# ML estimates for materials that may not exist

Within ML-r2SCAN+D4, Bi5B7Br8 (space group #146) is found to have a static relative permittivity of 7.7.
A (100) slab of SbNbSe5 (space group #11) was studied in ML-r2SCAN+rVV10, where its γ_surf equals 0.21 J/m2.
The (121) surface of Er10Si15Ni2Rh3 (space group P4/m) was studied in ML-RPBE, where its hydrogen adsorption energy calculated with the RPBE functional equals -0.54 eV.
Within ML-r2SCAN+U, lead aluminate (PbAl2O4) (space group #227) (temperature: 300 K) is found to have a lattice thermal conductivity κl in the absence of isotopic disorder of 4.7 W/m-K.
a film of lithium orthotantalate (001) on potassium bismuth sulfide (10-14) was studied in ML-r2SCAN+rVV10 with HSE06 band edges, where its valence band offset (film relative to the substrate) equals -2.16 eV.
A (301) slab of GaAgSr6 (space group #139) was studied in an ML model of the study of adsorption in HSE06+D4 (starting from r2SCAN's structures), where its HSE06+D4 adsorption energy of hydrogen equals -0.79 eV.
Within ML-r2SCAN+rVV10, Fm-3m Au(111) on P63/mmc MnTe(10-10) (remark: this method failed a lab check) is found to have a work of separation of 0.97 J/m2.
A (101) slab of AlY2H2 (space group #139) was studied in ML-DFT-r2SCAN, where its WF equals 3.44 eV.
Within ML-r2SCAN with HSE06 band edges, niobium diboride/silicon(100), with segregated Ir (remark: this method failed a lab check) is found to have an electron barrier height of 0.51 eV.
Within an ML model of a dielectric-dependent hybrid with spin–orbit coupling, the BaxPb1−xTiO3 (x = 0.5)/potassium niobate heterojunction, (001) orientation, at the in-plane lattice constant of NdGaO3 (remark: this method failed a lab check) is found to have a valence band offset (first layer relative to the second layer) of 1.12 eV.
Ir vacancy (V_Ir) diffusion in PbIr (space group #194) (path: the easiest) was studied in ML-r2SCAN on a learned potential's paths, where its E_mig equals 1.91 eV.
the TiW(100) [bcc (100)]/RbTmO2(0001) interface was studied in ML-r2SCAN+rVV10 with HSE06 band edges (remark: this method failed a lab check; 4f levels left out), where its electron barrier height equals 4.35 eV.